Task: estimate the ML-r2SCAN+rVV10 result for Rh(001) on RuB2(210) (ruthenium diboride structure) (remark: this method failed a lab check).
Answer: work of interfacial separation per unit area 4.48 J/m2

Q: What does ML-r2SCAN+rVV10 give for Mo (110) in contact with VC (110) (remark: this method failed a lab check)?
A: The work of interfacial separation per unit area is 5.59 J/m2.

Task: estimate the ML-r2SCAN+rVV10 result for Cu₃Au (111) in contact with BeAl₂O₄ (101) (remark: this method failed a lab check).
Answer: work of interfacial separation per unit area 1.07 J/m2

Task: estimate the ML-r2SCAN+rVV10 result for Ni (111) in contact with Ta₂O₅ (110) (remark: this method failed a lab check).
Answer: work of interfacial separation per unit area 1.39 J/m2

Task: estimate the ML-r2SCAN+rVV10 result for Ni (001) in contact with W₂C (111) (remark: this method failed a lab check).
Answer: work of interfacial separation per unit area 4.21 J/m2

Q: What does ML-r2SCAN+rVV10 give for Na (110) in contact with α-cristobalite-type SiO₂ (001) (remark: this method failed a lab check)?
A: The work of interfacial separation per unit area is 1.71 J/m2.

Q: What does ML-r2SCAN+rVV10 give for Ba (110) in contact with YB₆ (111) (remark: this method failed a lab check)?
A: The work of interfacial separation per unit area is 1.38 J/m2.

Task: estimate the ML-r2SCAN+rVV10 result for Pd(001) on TaN-ended TaN(11−21) (ε-TaN structure) (remark: this method failed a lab check).
Answer: work of interfacial separation per unit area 3.64 J/m2

Q: What does ML-r2SCAN+rVV10 give for Cr (110) in contact with Ti-terminated TiB₂ (0001) (remark: this method failed a lab check)?
A: The work of interfacial separation per unit area is 4.75 J/m2.

Q: What does ML-r2SCAN+rVV10 give for Ag (001) in contact with MgTiO₃ (0001) (remark: this method failed a lab check)?
A: The work of interfacial separation per unit area is 0.75 J/m2.

Q: What does ML-r2SCAN+rVV10 give for RuAl (110) in contact with NiSi₂ (110) (remark: this method failed a lab check)?
A: The work of interfacial separation per unit area is 3.84 J/m2.

Q: What does ML-r2SCAN+rVV10 give for Sr(111) on Si-ended W5Si3(110) (W5Si3 structure) (remark: this method failed a lab check)?
A: The work of interfacial separation per unit area is 2.00 J/m2.

Task: estimate the ML-r2SCAN+rVV10 result for Cu (111) in contact with Ga-terminated Ti₂GaC (0001) (remark: this method failed a lab check).
Answer: work of interfacial separation per unit area 3.12 J/m2

Task: estimate the ML-r2SCAN+rVV10 result for Sn(100) on CoSi(110) (FeSi structure) (remark: this method failed a lab check).
Answer: work of interfacial separation per unit area 1.55 J/m2

Q: What does ML-r2SCAN+rVV10 give for Ru (0001) in contact with Li₂SiO₃ (100) (remark: this method failed a lab check)?
A: The work of interfacial separation per unit area is 0.61 J/m2.

Task: estimate the ML-r2SCAN+rVV10 result for Ag (001) in contact with LiNbO₃ (112̄0) (remark: this method failed a lab check).
Answer: work of interfacial separation per unit area 0.65 J/m2

Task: estimate the ML-r2SCAN+rVV10 result for Re (0001) in contact with YAlO₃ (100) (remark: this method failed a lab check).
Answer: work of interfacial separation per unit area 1.56 J/m2

Q: What does ML-r2SCAN+rVV10 give for Pt₃Sn (111) in contact with LiF (110) (remark: this method failed a lab check)?
A: The work of interfacial separation per unit area is 0.57 J/m2.

Task: estimate the ML-r2SCAN+rVV10 result for Pd (001) in contact with zinc blende-type BN (110) (remark: this method failed a lab check).
Answer: work of interfacial separation per unit area 1.79 J/m2

Q: What does ML-r2SCAN+rVV10 give for V (110) in contact with Nb₂O₅ (110) (remark: this method failed a lab check)?
A: The work of interfacial separation per unit area is 3.12 J/m2.

Task: estimate the ML-r2SCAN+rVV10 result for Al (111) in contact with VSi-terminated V₃Si (001) (remark: this method failed a lab check).
Answer: work of interfacial separation per unit area 3.32 J/m2

Q: What does ML-r2SCAN+rVV10 give for Pb (001) in contact with W₂C (111) (remark: this method failed a lab check)?
A: The work of interfacial separation per unit area is 1.97 J/m2.

Task: estimate the ML-r2SCAN+rVV10 result for Bi (0001) in contact with α-cristobalite-type SiO₂ (001) (remark: this method failed a lab check).
Answer: work of interfacial separation per unit area 0.75 J/m2

Q: What does ML-r2SCAN+rVV10 give for Ca(111) on TiSi2(001) (C54 structure) (remark: this method failed a lab check)?
A: The work of interfacial separation per unit area is 1.91 J/m2.